Approximate values from a learned model for real and hypothetical materials (not calculations).

According to ML-r2SCAN+U and HSE06, monoclinic LiCaCoF6 (C2/c) has a lattice contribution to the permittivity ε_latt of 5.3.
At the ML-r²SCAN level, orthorhombic YAgSnS4 (Imma) shows a lattice contribution to the permittivity ε_latt of 7.3.
According to ML-r²SCAN, cubic TiPtGa (F-43m) has a lattice contribution to the permittivity ε_latt of 8.0.
According to ML-r2SCAN and r2SCAN+rVV10, trigonal AgScHf2S6 (P-31m) has a lattice contribution to the permittivity ε_latt of 14.7.
At the ML-r²SCAN level, Rb2HfF6 (P-62m) shows a lattice contribution to the permittivity ε_latt of 4.8.
According to ML-r²SCAN, MgCo2O4 (Fd-3m) has a lattice contribution to the permittivity ε_latt of 3.07.
At the ML-r2SCAN and r2SCAN+rVV10 level, monoclinic LiMgAlS3 (Cc) shows a lattice contribution to the permittivity ε_latt of 2.56.
According to ML-r²SCAN, rhombohedral Ca5Bi4Sb2Te8 (R-3c) has a lattice contribution to the permittivity ε_latt of 29.9.
At the ML-r²SCAN level, skutterudite iridium triantimonide shows a lattice contribution to the permittivity ε_latt of 4.51.
According to ML-r2SCAN and HSE06, FeTe(CN)6 (Fm-3m) has a lattice contribution to the permittivity ε_latt of 1.03.
At the ML-r²SCAN level, trigonal SrCrPtO6 (P-3c1) shows a lattice contribution to the permittivity ε_latt of 10.0.
According to ML-r²SCAN, monoclinic Ca3Ga2Se6 (C2/c) has a lattice contribution to the permittivity ε_latt of 7.7.
At the ML-r²SCAN level, hexagonal RbMg(CO3)F (P-62m) shows a lattice contribution to the permittivity ε_latt of 4.01.
At the ML-r²SCAN level, monoclinic Sr9Ag2Zn4O14 (C2/m) shows a lattice contribution to the permittivity ε_latt of 9.5.
At the ML-r²SCAN level, orthorhombic RbNaTiO3 (Cmcm) shows a lattice contribution to the permittivity ε_latt of 6.8.
According to ML-r2SCAN and r2SCAN+rVV10, TlCrGeS3 (P21/m) has a lattice contribution to the permittivity ε_latt of 11.8.
According to ML-r2SCAN and r2SCAN+rVV10, hexagonal KZnAs (P-6m2) has a lattice contribution to the permittivity ε_latt of 3.44.
According to ML-r²SCAN, tetragonal Nb2Ir2GeSn (I-42d) has a lattice contribution to the permittivity ε_latt of 9.5.
At the ML-r²SCAN level, triclinic CsC4O3Cl2H4I (P-1) shows a lattice contribution to the permittivity ε_latt of 2.01.
At the ML-PBEsol+U level, tetragonal MgZn3O4 (I4/mmm) shows a lattice contribution to the permittivity ε_latt of 13.9.
According to ML-r2SCAN and r2SCAN+rVV10, monoclinic Mg2CdSe3 (Cc) has a lattice contribution to the permittivity ε_latt of 2.74.
At the ML-r2SCAN and r2SCAN+rVV10 level, Cd(F2SbO2)2 (C2/c) shows a lattice contribution to the permittivity ε_latt of 4.8.
According to ML-r2SCAN and r2SCAN+rVV10, tetragonal BaBeCa2Sb2O (P41) has a lattice contribution to the permittivity ε_latt of 8.4.